Learned estimates of DFT results for possibly hypothetical materials.

Crystal; Functional; Remark; ΦBn [eV]
InAlP2(001)–Sc3CoC4 interface; ML-r2SCAN with HSE06 band edges; this method failed a lab check; 0.8
SiGe(001)–NbNi3 interface; ML-r2SCAN with HSE06 band edges; this method failed a lab check; 0.6
O-terminated diamond(110)–VCoSi interface; ML-r2SCAN with HSE06 band edges; this method failed a lab check; 3.3
GaN(000-1)–VRh3 interface; ML-r2SCAN with HSE06 band edges; this method failed a lab check; 1.1
SiGe(110)–AuGa interface; ML-r2SCAN with HSE06 band edges; this method failed a lab check; 0.9
6H-SiC(0001)–Zr3In interface; ML-r2SCAN with HSE06 band edges; this method failed a lab check; 0.7
InGaP2(001)–RuB2 interface; ML-r2SCAN with HSE06 band edges; this method failed a lab check; 0.8
6H-SiC(000-1)–La3Se4 interface; ML-r2SCAN with HSE06 band edges; this method failed a lab check; 2.1
ZnO(0001)–VPd2 interface; ML-r2SCAN with HSE06 band edges; this method failed a lab check; -0.7
InBi on 6H-SiC(0001); ML-r2SCAN with HSE06 band edges; this method failed a lab check; 1.0
AlN(0001)–MoIr3 interface; ML-r2SCAN with HSE06 band edges; this method failed a lab check; 3.4
Si(001)–ZrNi2Si2 interface, with segregated P; ML-r2SCAN with HSE06 band edges; this method failed a lab check; 0.4
Ge(110)–Nb6C5 interface; ML-r2SCAN with HSE06 band edges; this method failed a lab check; 0.5
Si(111)–HfN interface, with segregated Hf; ML-r2SCAN with HSE06 band edges; this method failed a lab check; 0.4
Hf2Cu on GaN(000-1); ML-r2SCAN with HSE06 band edges; this method failed a lab check; 0.2
AlGaAs2(001)–PdGa5 interface; ML-r2SCAN with HSE06 band edges; this method failed a lab check; 1.0
AlGaN2(000-1)–PdTe interface; ML-r2SCAN with HSE06 band edges; this method failed a lab check; 2.9
GaN(000-1)–YGe interface; ML-r2SCAN with HSE06 band edges; this method failed a lab check; 0.7
Si(001)–TiFe interface; ML-r2SCAN with HSE06 band edges; this method failed a lab check; 0.3
Si(110)–RuSb interface, with segregated Al; ML-r2SCAN with HSE06 band edges; this method failed a lab check; 0.5
Si(110)–Pt3Sn interface, with segregated S; ML-r2SCAN with HSE06 band edges; this method failed a lab check; 0.5
BeCu on ZnO(10-10); ML-r2SCAN with HSE06 band edges; this method failed a lab check; -0.2
GaAs(001)–Ru2Si interface; ML-r2SCAN with HSE06 band edges; this method failed a lab check; 0.7
GaN(000-1)–TiN interface; ML-r2SCAN with HSE06 band edges; this method failed a lab check; 0.3